Estimates, from a fitted model

Columns: ML-estimated fundamental gap [electronvolts]; ML-estimated highest phonon frequency [meV]; ML-estimated average atomic volume [Å³]; ML-estimated bulk modulus K [GPa]
Ba0.98Ca0.02YSi4N7 (P63mc) = 4.9 129 11.87 180
Dy2Pb2S7 (Fd-3m) = 1.4 45.3 23.5 61
Eu0.03Al1.97O3 = 5.5 104 8.95 223
SbBi2S4I = 1.3 37.3 26.9 28.1
Rb2TeC2 = 3.0 188 30.0 20.5
H2O0.15S0.85 = 4.7 406 13.47 8.6
Cs4ZnSn3S9 = 2.9 49.7 31.2 18.2
SbSeCl = 2.0 32.4 26.8 25.5
Pr1.5La0.5NCl3 = 3.8 57.4 23.7 51
Li2Sr0.99Eu0.01GeS4 = 3.6 57.1 20.8 44.6
LaCrSeO = 1.2 56.9 18.95 76
Pb0.4Ca0.3Eu0.09Sr0.21MoO4 = 3.2 113 14.27 76
RbBr0.8Cl0.2 = 7.1 14.1 39.8 14.7
Na2SrGa3N9 = 3.1 168 14.19 63
Ge0.23OSn0.77 = 1.5 74.6 17.34 39.4
CsBSe2 = 2.9 113 32.5 12.3
Zn0.65Ga0.35P0.1S0.9 = 2.8 51.3 20.3 64
Ba0.9Ca0.1NbO2N = 2.0 97.8 14.19 133
CoAg2SnS4 = 1.5 42.8 22.2 55
Ca0.85Eu0.15I2 = 4.0 22.9 41.7 16.6
Cs0.08K2.92B6IO10 = 5.9 179 13.85 52
Ag3Ho2KTe5 = 1.2 20.9 29.7 37.9
Ba0.6Sr0.4H2 = 3.6 135 17.00 33.0
Zn0.76Hg0.24Se = 1.5 28.2 23.9 60
BaLi2GeTe4 = 1.2 41.4 31.1 25.7
Be0.1007Zn0.9063Te0.945As0.049 = 2.2 48.2 27.2 53
Zn0.02Mg0.98Be2N2 = 5.0 108 7.68 175
SrBi4Se7 = 0.53 21.1 28.7 43.8
ZnSb1.94As0.06 = 0.60 26.8 29.2 46.1
Li2SiSn2Te4S6 = 1.6 64.6 26.0 23.4
SrNbCoSF8 = 2.7 85.6 14.65 47.1
ZnInTlSe4 = 1.5 28.1 27.2 34.1